Read every value below as a machine-learned estimate of what the stated method would give, not as a calculation or measurement. Some random noise has been added.

Here the trapping energy (energy released when the neutral cluster binds one more neutral interstitial) for a monovacancy with four C substituted in its first shell in germanium after capturing one Cu atom in an interstitial position is given by ML-predicted HSE06 as about 2.8 eV.
Within the ML-predicted HSE06 approximation, the total binding energy (neutral cluster relative to all its separate neutral parts, positive if bound) for the vacancy-dopant cluster P4V in germanium takes the value 5.72 eV.
The table lists the ML-predicted HSE06 defect-pair binding energy for Nb occupying one Ge site in the first coordination shell of B occupying one Si site in SiGe (remark: all defects neutral) as about 1.5 eV.
Evaluating the pairwise binding energy for an extra Ru atom between lattice sites immediately neighbouring a single As atom replacing Si in silicon (remark: all defects neutral) with ML-predicted HSE06 gives 0.3 eV.
For the Cd_Si substitutional defect next to a substitutional Li atom in silicon (remark: all defects neutral), we find the ML-predicted HSE06 binding energy to be about 1.6 eV.
The value we adopt for the ML-predicted HSE06 neutral binding energy (referenced to the two isolated neutral defects, positive if pairing is favoured) of a complex of substitutional Na on the Si site and a substitutional Al atom at nearest-neighbour separation in Si (Fd-3m) is about 1.1 eV.
For a monovacancy with one Ga and one C substituted in its first shell in germanium, the ML-predicted HSE06 total binding energy (fully separated minus clustered, neutral charge states throughout) is about 0.54 eV.
